Output of a DFT surrogate for known or invented materials:

Crystal  Space group  Method  Cohesive energy [eV/atom]
Na3Ta8O12  Pca21  ML-DFT (r2SCAN)  6.85